Estimates for ideal, clean interfaces

Formula, Method, Remark, Work of separation [J/m²]
Pm-3n V3Si (110) with a Pmmn Cu3Al (100) overlayer, ML-estimated r2SCAN+rVV10, -, 3.86
Pbca PdSe2 (001) with a F-43m AlAs (110) overlayer, ML-estimated r2SCAN+rVV10, -, 0.41
Fd-3m ZrW2(110) on P63/mmc Tb(0001), ML-estimated r2SCAN+rVV10, -, 3.79
P2_1/c Ba2TiO4 (10-1) with a Pm-3m ThTe (110) overlayer, ML-estimated r2SCAN+rVV10, this method failed a lab check: work of separation, 1.33
P6_3/mmc VP (10-10) with a Fm-3m TiC (100) overlayer, ML-estimated r2SCAN+rVV10, -, 2.62
Fm-3m BaSe (100) with a Fm-3m VN (100) overlayer, ML-estimated r2SCAN+rVV10, this method failed a lab check: work of separation, 0.66
P4_132 Nb3Al2C (100) with a Pbcn W2C (111) overlayer, ML-estimated r2SCAN+rVV10, -, 5.21
P6_3/m LaBr3 (10-10) with an Im-3m Na (110) overlayer, ML-estimated r2SCAN+rVV10, this method failed a lab check: work of separation, 0.42
I4/mcm SrS2 (112) with a Fm-3m VN (100) overlayer, ML-estimated r2SCAN+rVV10, this method failed a lab check: work of separation, 1.01
P63/mmc Nd(0001) on P-6m2 ZrTe(11-20), ML-estimated r2SCAN+rVV10, -, 2.11
Im-3m Fe (110) with a Cmcm ScGe2 (001) overlayer, ML-estimated r2SCAN+rVV10, -, 3.18
R-3 In6WO12 (0001) with a Fddd TiSi2 (010) overlayer, ML-estimated r2SCAN+rVV10, this method failed a lab check: work of separation, 1.51
Pm-3m NiAl(110) on Cmcm YGe(001), ML-estimated r2SCAN+rVV10, -, 2.14
Cmcm CaPtO3 (010) with a R-3c ZnCO3 (10-14) overlayer, ML-estimated r2SCAN+rVV10, -, 1.24
R-3m NaN3 (11-20) with a Pnma TiB (001) overlayer, ML-estimated r2SCAN+rVV10, this method failed a lab check: work of separation, 1.19
Fd-3m ZnCr2O4 (111) with a Pm-3m ThRh3 (111) overlayer, ML-estimated r2SCAN+rVV10, this method failed a lab check: work of separation, 2.68
Fm-3m Ag (110) with an I4_1/amd YSi2 (001) overlayer, ML-estimated r2SCAN+rVV10, -, 2.16
P-3m1 CaCd2P2 (0001) with a Pm-3m VRh3 (100) overlayer, ML-estimated r2SCAN+rVV10, this method failed a lab check: work of separation, 2.17
Fm-3m Ir(100) on P-3m1 La2O2S(0001), ML-estimated r2SCAN+rVV10, this method failed a lab check: work of separation, 1.64
I-4 ZnGa2Se4 (100) with a Fm-3m Rh2P (100) overlayer, ML-estimated r2SCAN+rVV10, this method failed a lab check: work of separation, 2.19
I4/mmm Sr2TiO4 (001) with a Pm-3m HoMg (100) overlayer, ML-estimated r2SCAN+rVV10, this method failed a lab check: work of separation, 2.37
Immm V3B4 (001) with a Pnma NiSi (111) overlayer, ML-estimated r2SCAN+rVV10, -, 4.55
Cmcm LaRh (010) with a Fm-3m PaAs (100) overlayer, ML-estimated r2SCAN+rVV10, -, 2.03
Fd-3m HfMo2 (100) with a Pm-3m NdCd (100) overlayer, ML-estimated r2SCAN+rVV10, -, 3.69
I-42m Cu2ZnGeSe4 (001) with a P4/nmm SrHCl (001) overlayer, ML-estimated r2SCAN+rVV10, -, 0.39
R-3m Cs2O (0001) with a Fm-3m Cs2PbCl6 (111) overlayer, ML-estimated r2SCAN+rVV10, -, 0.58
Im-3m W (100) with a Pm-3m ScPd3 (110) overlayer, ML-estimated r2SCAN+rVV10, -, 4.62
P21/c Pt5Se4(001) on Fm-3m NiSi2(110), ML-estimated r2SCAN+rVV10, -, 1.62
Cmce Bi2TeO6 (010) with a Fd-3m LaNi2 (100) overlayer, ML-estimated r2SCAN+rVV10, this method failed a lab check: work of separation, 3.54
F-43m GaN (110) with a P6_3/mcm Hf5Si3 (10-10) overlayer, ML-estimated r2SCAN+rVV10, this method failed a lab check: work of separation, 3.61
R-3m Sr2NBr (10-11) with a P4/mmm PdHg (101) overlayer, ML-estimated r2SCAN+rVV10, this method failed a lab check: work of separation, 0.74
P-3m1 Ni2In3 (01-11) with a Pm-3n Cr3Si (100) overlayer, ML-estimated r2SCAN+rVV10, -, 2.93